To the reader: each result here is what a machine-learned model estimates the named functional would give, not a calculation or measurement. Some random noise has been added.

Evaluating the relaxed interfacial work of separation for the W(110)-on-SrO-ended SrTiO3(001) (cubic perovskite structure) interface carrying 13.2 O atoms per square nanometre (remark: not checked against measurements) with ML-predicted r2SCAN gives 0.8 J/m².
Applied to an interface holding F at a coverage of 0.39 ML between Ni(111) and Hf-ended SrHfO3(101) (orthorhombic perovskite structure) (remark: this method failed a lab check: a work of adhesion's change between two substrates), ML-predicted r2SCAN+rVV10 gives the film-substrate work of separation (including relaxation, with the impurity remaining on the surface where it is more stable) as 1.48 J/m².
Result for a film of Ti(0001) on CaF2(111) (fluorite structure) with a sheet density of 1.2e15 C atoms per cm² at the interface (remark: not checked against measurements), ML-predicted r2SCAN level, separation energy per unit area (after relaxation, impurity kept on the side that minimizes the energy): about 0.8 J/m2.
Estimated relaxed separation work for the TiN(001)/Si2N2O(110) (sinoite structure) interface with S at a coverage of 1/3 ML (remark: not checked against measurements) (ML-predicted r2SCAN): 0.34 J/m2.
The work of separation (relaxed, with the impurity staying on whichever surface gives the lower energy) for Pb(001) on Pd2Si(10-11) (Fe2P structure) with 3.5 Ti atoms per square nanometre where the two meet (remark: this method has passed no lab check, and failed one on pairs that react), according to ML-predicted r2SCAN+rVV10, is about 1.78 J/m2.
We report the ML-predicted r2SCAN relaxed work of separation for Pd(001) on RuO2(110) (rutile structure) with O at an areal density of 7.1 nm^-2 trapped beneath the film (remark: not checked against measurements) as about 1.7 J/m2.
ML-predicted r2SCAN+rVV10 impurity-modified work of separation for a layer of Rh(001) on a substrate of lithium niobate-type LiNbO3(11-20) with 3.7e14 atoms/cm² of O sandwiched between them (remark: this method failed a lab check: a work of adhesion's change between two substrates): about 1.7 J/m2.
System: NiAl(110) on antifluorite-type Li2O(110) with 2.3e14 atoms/cm² of Mg where the two meet (remark: not checked against measurements); functional: ML-predicted r2SCAN; interfacial work of separation: about 0.81 J/m².
For the Ag(111)/Ti-ended Ti5Si3(10-11) (Mn5Si3 structure) junction incorporating H at a coverage of 0.88 ML (remark: not checked against measurements), the ML-predicted r2SCAN interfacial work of separation (both surfaces relaxed, impurity retained by the one that binds it more strongly) is about 1.2 J/m2.
For reference, the ML-predicted r2SCAN+rVV10 impurity-modified work of separation for Au(001)/ζ-Fe2N-type W2C(101) with H at a coverage of 1/2 ML between film and substrate (remark: this method has passed no lab check, and failed one on pairs that react) is 2.2 J/m².
Modelling the Ag(111)/LaAlO3(10-14) (rhombohedral perovskite structure) boundary decorated with B impurities at 1.1e15 cm⁻² (remark: not checked against measurements) with ML-predicted r2SCAN, one finds that the relaxed work of adhesion is 0.8 J/m2.
